Surrogate-model predictions

Calculations on Ca(001) on LiTaO3(11−20) (lithium niobate structure) with ML-estimated r2SCAN+rVV10 (remark: this method failed a lab check: a work of adhesion's change between two substrates) yield a work of separation of 1.59 J/m². Calculations on Ga(010)/Ta-terminated Ta2N(0001) with ML-estimated r2SCAN+rVV10 (remark: this method has passed no lab check, and failed one on pairs that react) yield a work of separation of 3.73 J/m².